Estimated by a model fitted to DFT

surrogate r2SCAN+rVV10 gives Bi3Se4 (0001) on Ag (110) a work of separation of 0.78 J/m².

surrogate r2SCAN+rVV10 predicts that the ζ-Fe2N-type V2C (111)/Ir (111) interface (remark: this method has passed no lab check, and failed one on pairs that react) has a work of separation of 4.73 J/m².

surrogate r2SCAN+rVV10 gives Pm-3m YAg(110) on Immm K2PtS2(011) (remark: this method failed a lab check: work of separation) a work of separation of 0.89 J/m².

surrogate r2SCAN+rVV10 gives Ta (110) on PdSb2 (111) a work of separation of 3.15 J/m².

surrogate r2SCAN+rVV10 gives P63/mmc BN(0001) on P4/nmm BaZrN2(001) a work of separation of 0.43 J/m².

surrogate r2SCAN+rVV10 gives Fm-3m TiN(100) on I4/mcm Fe2B(211) a work of separation of 2.3 J/m².

surrogate r2SCAN+rVV10 gives YGe (001) on Pb2ZrTiO6 (110) [perovskite (100)] (remark: this method failed a lab check: work of separation) a work of separation of 1.92 J/m².

surrogate r2SCAN+rVV10 predicts that I4/mmm La2BiO2(101) on R-3m RbHoSe2(10-14) (remark: this method failed a lab check: work of separation) has a work of separation of 0.78 J/m².

surrogate r2SCAN+rVV10 predicts that LaMg (110) on ScAl3 (100) has a work of separation of 2.28 J/m².

surrogate r2SCAN+rVV10 gives CoGa (110) on NdHg (110) a work of separation of 2.38 J/m².

surrogate r2SCAN+rVV10 gives SrRuO3 (010) on ScSb (100) a work of separation of 3.18 J/m².

surrogate r2SCAN+rVV10 predicts that PrCd (110) on ZnIn2Se4 (100) (remark: this method failed a lab check: work of separation) has a work of separation of 1.63 J/m².

surrogate r2SCAN+rVV10 gives Mo2C (101) on NbRu (101) a work of separation of 4.72 J/m².

surrogate r2SCAN+rVV10 predicts that YCu5 (11-21) on MgPd (110) has a work of separation of 2.55 J/m².

surrogate r2SCAN+rVV10 predicts that Ag (100) on SrNbO3 (101) has a work of separation of 1.42 J/m².

surrogate r2SCAN+rVV10 gives P63/mcm Hf5Ge3(10-10) on F-43m AlP(100) (remark: this method failed a lab check: work of separation) a work of separation of 2.96 J/m².